formula & symmetry & case & method & ionization potential [eV] \\
\hline
trigonal KLiCdS2 & P3m1 & (11-20)-oriented surface & ML-r²SCAN+rVV10 & 4.88 \\
orthorhombic Rb2GaAlSe4 & Fddd & (001)-oriented surface & ML-r²SCAN+rVV10 & 4.99 \\
rhombohedral CsVCl6 & R-3 & (0001)-oriented surface & ML-r²SCAN+rVV10 & 7.21 \\
monoclinic SrLi2O2 & C2/c & (11-2)-oriented surface & ML-r2SCAN & 3.70 \\